A fitted model's guesses for real and hypothetical materials:

When Fr₅Te₂I₉Cl₄ (space group No. 140) is calculated with ML-HSE06, the estimated energy band gap is 2.28 eV.

We ran ML-r²SCAN on MgAuZn (space group Cmmm) and found that its shear modulus μ is 31.1 GPa.

We ran ML-r²SCAN+rVV10 on LiRhI₄ (space group No. 12) and found that its bulk modulus is 20.3 GPa.

When LiInGe₂O₆ pyroxene is calculated with ML-r²SCAN+rVV10, the valence-band hole effective mass is 6.5 m0.

We ran ML-r²SCAN on amorphous Fe₀.₆₆Zn₀.₁₄Co₀.₀₆P₀.₁₄ alloy (remark: a learned potential made the glass) and found that its density (d) is 7.35 g/cc.

We ran ML-HSE06 on a learned potential's paths on Te diffusion via vacancies in GeTe (germanium monotelluride) (space group No. 62) (ion charge: -2, path: the easiest) and found that its migration energy is 0.51 eV.

We ran ML-HSE06 on the Mg_Ga defect in LiCdGaS₃ (space group No. 8) (remark: further charges may be stable) and found that its transition level ε(-1/0) measured from the VBM is 0.47 eV.

We ran ML-r²SCAN on TbScGe (space group I4/mmm) and found that its bulk modulus is 78 GPa.

When a-Ge₀.₁₆Te₀.₄₈Se₀.₃₆ is calculated with ML-r²SCAN+rVV10 (remark: a learned potential made the glass), the ΔEf is -0.01 eV per atom.

When HfZn₅ (space group No. 71) is calculated with ML-r²SCAN, the estimated energy band gap is 0.00 eV.

We ran ML-HSE06 on GaTaO₄ (gallium tantalate) (space group No. 30) and found that its high-frequency dielectric constant ε∞ is 4.36.

When Zr₃Cu₅ (space group No. 4) is calculated with ML-r²SCAN, the E_f is -0.12 eV per atom.

When LuNi₂Al₂(100) (space group No. 129) is calculated with ML-r²SCAN, the surface formation energy is 1.74 J m-2.

We ran ML-HSE06 with spin–orbit coupling on an In₀.₅₆₂₅Ga₀.₄₃₇₅P/In₀.₆₂₅Al₀.₃₇₅As heterostructure grown on InP(001) (remark: this method failed a lab check) and found that its valence-band edge of the first layer above that of the second layer is -0.12 eV.

When CsYUSe₅ (space group No. 63) is calculated with ML-r²SCAN+rVV10, the E_f is -1.66 eV per atom.

When CuMg₃Ni₂O₆(111̄) (space group No. 8) is calculated with ML-r²SCAN, the surface formation energy is 1.09 J m-2.

We ran ML-r²SCAN on AuSbSeO2F6 (space group P21/c) and found that its high-frequency dielectric constant ε∞ is 2.65.

When a neutral Cd vacancy in BeCd2ZnO4 (space group Pc) (Cd-rich) is calculated with ML-r²SCAN, the ΔEf is 5.14 eV.

When Sn₅Ir₁₀Mn₃(001) (space group No. 123) is calculated with ML-RPBE, the adsorption energy of atomic hydrogen at the GGA-RPBE level is -0.35 eV.

When a dilute Sn solute in W (space group Pm-3n) is calculated with ML-r²SCAN, the enthalpy of solution from the pure element is 1.64 eV.

When the Ag(111)–ML WSi₂N₄ interface is calculated with ML-r²SCAN+rVV10, the work of separation without relaxation is 0.45 J m-2.

We ran ML-r²SCAN with HSE06's shift on a-Hf₀.₃₉Nb₀.₃₁Al₀.₂₃Sc₀.₀₇O₂.₀₀₅ (remark: a learned potential made the glass; this method failed a lab check) and found that its estimated Tauc-plot optical bandgap is 4.41 eV.

We ran ML-r²SCAN+rVV10 on AgMg(110) on Sr-ended SrHfO3(010) (orthorhombic perovskite structure) (remark: this method failed a lab check) and found that its work of separation is 0.85 J m-2.

When a-Ga₀.₀₇As₀.₁Sb₀.₁₃Se₀.₁₁S₀.₅₉ is calculated with ML-r²SCAN+D3 (remark: a learned potential made the glass), the estimated band gap excluding tail states is 1.54 eV.

When Sc₃Ir₈Bi(101̄4) (space group No. 160) is calculated with ML-r²SCAN, the surface formation energy is 1.95 J m-2.

We ran ML-r²SCAN with HSE06 band edges on interstitial H in BiB2O4Cl (space group P32) (in the growth that favours it most) (remark: further charges may be stable) and found that its ΔHf (EF = E_VBM + Eg/2) is 1.05 eV.

When the Sc(0001)–corundum-structured Ga₂O₃(0001) interface is calculated with ML-r²SCAN+rVV10 with HSE06 band edges, the n-type barrier height is 0.25 eV.

When LiBaFeF₆ (space group No. 149) is calculated with ML-r²SCAN+U (remark: without LO-TO splitting), the highest optical phonon frequency at Γ is 539 cm-1.

When Ba₂MgAs₂ (space group No. 72) is calculated with ML-r²SCAN (remark: without LO-TO splitting), the highest optical phonon frequency at Γ is 284 cm-1.

We ran ML-PBEsol on Mg3NbCo8 (space group P3m1) and found that its bulk resistivity at room temperature is 41.2 μΩ cm.

When ScH₂ on a ZnO(0001) substrate is calculated with ML-r²SCAN with HSE06 band edges (remark: this method failed a lab check), the n-type barrier height is -0.39 eV.

We ran ML-HSE06 on ScGaS3 (space group Cc) and found that its estimated energy band gap is 3.01 eV.